Note: every value here is a machine-learned estimate of the named method's result; none was calculated or measured. Some random noise has been added.

The ML-r2SCAN meta-GGA data give the segregation energy (negative when the best interface site is more stable than a site inside the semiconductor) for S on the Ge sublattice at the plane of contact between Yb3Ge5 (AlB2 type with ordered vacancies) and Ge(111) (remark: an idealized interface) as about -1.71 eV.
Estimated segregation energy (best interface site versus semiconductor bulk, negative values favour pile-up) for an interface between Gd3Si5 and Ge(001) containing a single Se atom replacing Ge (remark: an idealized interface) (ML-r2SCAN meta-GGA): -4.4 eV.
Result for Pt on Sr's site next to interstitial Pt in tetragonal SrTiO3 (I4/mcm), ML-HSE06 hybrid DFT level, binding energy (positive if they attract) (between neutral defects): 2.2 eV.
Next is ZrGe2 on SiGe(001) with one Co atom in an interstitial position at the interface (remark: an idealized interface), where ML-r2SCAN meta-GGA puts the segregation energy (negative when the best interface site is more stable than a site inside the semiconductor) at -2.31 eV.
The ML-r2SCAN+rVV10 prediction for the relaxed separation work of the interface between Ru(0001) and B-terminated VB2(0001) containing C at 1/3 monolayer coverage (remark: this method has passed no lab check, and failed one on pairs that react) is about 3.6 J/m2.
